# Estimates from a network trained on simulations

When MgEr deposited on InAlP2(110) is calculated with ML-r2SCAN with HSE06 band edges (remark: this method failed a lab check; 4f levels left out), the n-SBH is 0.87 eV.
We ran ML-DFT (r2SCAN) on BaSiWO6 (P-31c, No. 163) (remark: without LO-TO splitting) and found that its maximum zone-center phonon frequency (no LO-TO splitting) is 864 cm^-1.
When Fm-3m LiBr(100)/R-3m KErS2(0001) is calculated with ML-r2SCAN+rVV10 with HSE06 band edges (remark: 4f levels left out), the Ev(LiBr) - Ev(KErS2) is -4.50 eV.
When K4Tl2Sn3I6Br12 (Pcca, No. 54) is calculated with ML-hybrid DFT (HSE06), the predicted energy gap is 2.28 eV.
When Ru(0001) on BaO(001) (rock salt structure) is calculated with ML-r2SCAN+rVV10 with HSE06 band edges, the n-SBH is 1.53 eV.
When Ca2GdUO6 (Pc, No. 7) is calculated with ML-r2SCAN+U, the predicted energy gap is 2.60 eV.
When RbAg23Ni7InF48 (P-1, No. 2) is calculated with ML-r2SCAN+U, the shear modulus is 14.3 GPa.
When amorphous Hf35Nb23Se42 is calculated with ML-r2SCAN+rVV10 (remark: a learned potential made the glass), the E-modulus is 88 GPa.